# Properties predicted by machine learning for real and hypothetical materials (not calculations)

Within ML-r²SCAN+rVV10, HfTiS₄ (No. 214) is found to have an energy of formation of -1.64 eV per atom.
The (100) surface plane of Th₃Ga₄Bi₉As (No. 52) was studied in ML-r²SCAN+rVV10, where its surface energy equals 0.69 J/m².
Within ML-DFT (r2SCAN), amorphous gallium-germanium-sulfur (4 at.% Ga, 55 at.% Ge and 41 at.% S) (remark: a learned potential made the glass) is found to have a static dielectric constant of 19.8.
Within ML-r²SCAN+rVV10, without spin-orbit coupling, averaged at 300 K, over all directions, Cs2Al2O3(O2) (Cm) is found to have a mean hole mass of 8.1 mₑ.
amorphous Fe67B16Zr17 was studied in ML-DFT (r2SCAN) (remark: a learned potential made the glass; the modulus is about 15% above a fully relaxed glass's), where its Young's modulus equals 138 GPa.
Sr₂₁Ca₃La₂Ga₃₂Pt₁₄ (No. 65) was studied in ML-DFT (r2SCAN), where its predicted band gap equals 0.00 eV.
An In-on-Be antisite defect in AgBe₂InSe₄ (No. 121) was studied in ML-DD-RSH-CAM (remark: further charges may be stable), where its transition level above valence band (+1/0) equals 2.54 eV.
Within ML-DFT (r2SCAN), Ca₂RhGa₄Sn₂ (No. 166) is found to have an energy of formation of -0.49 eV per atom.
Within ML-evGW0, RbMgAs (No. 194) is found to have a predicted band gap of 1.99 eV.
Within ML-DFT (r2SCAN), Ge₂C (No. 59) is found to have an energy of formation of 0.21 eV per atom.
Au₃In₅Ga₁₂ (No. 2) was studied in ML-hybrid DFT (HSE06), where its predicted band gap equals 0.00 eV.
Ni3ZnC (Pm-3m) was studied in ML-r²SCAN+rVV10, where its energy of formation equals -0.02 eV per atom.
Within ML-hybrid DFT (HSE06), CuNiSe₂ (No. 2) is found to have a predicted band gap of 0.00 eV.
Within ML-r²SCAN with HSE06 band edges, Ti2Pd on SiGe(110) (remark: this method failed a lab check) is found to have an electron barrier of 0.55 eV.
Within ML-DFT (r2SCAN), Ca₅FeH₈ (No. 65) is found to have a predicted band gap of 1.06 eV.
Within ML-DFT (r2SCAN), KNp₃O₈ (No. 14) is found to have a mean lattice thermal conductivity with one isotope of each element at 300 K by the Boltzmann equation in r2SCAN of 2.63 W/(m K).
Within ML-r²SCAN+rVV10, CsPaN₂ (No. 166) is found to have a hole mass of 1.03 m_e.
lutetium(10-10) with a titanium dioxide (101) [I4₁/amd] overlayer, coincidence cell 4 was studied in ML-r²SCAN+rVV10 (remark: this method failed a lab check), where its work of separation equals 3.12 J/m².
amorphous Y71Ge20Si9 oxynitride with 47% N was studied in ML-DFT (r2SCAN) (remark: a learned potential made the glass), where its static dielectric constant equals 18.4.
Within ML-r²SCAN+rVV10, a-In₃₁.₂La₆Ga₂.₈O₆₀ (remark: a learned potential made the glass) is found to have a Young's modulus of 101 GPa.
C on P's site in Ba2MgGa2P4 (C2/m) (in the growth that favours it most) was studied in ML-r²SCAN with HSE06 band edges (remark: further charges may be stable), where its formation energy with Fermi level in mid gap equals 2.26 eV.
2L-Ca₅O₂I₆ was studied in ML-r²SCAN+rVV10 (remark: this method failed a lab check), where its work of separation equals 0.228 J/m².
A Ba-on-Ga antisite defect in Ba₂GaO₃ (No. 186) was studied in ML-DD-RSH-CAM (remark: further charges may be stable), where its transition level above valence band (+1/0) equals 1.23 eV.
the β-Al₀.₂₅In₀.₅Ga₁.₂₅O₃/β-(AlₓIn₁₋ₓ)₂O₃ (x = 0.75) heterojunction, (010) orientation, at the in-plane lattice constant of β-Ga₂O₃ was studied in an ML model of a dielectric-dependent hybrid+SOC (remark: this method failed a lab check), where its electron barrier from the first layer into the second equals 1.13 eV.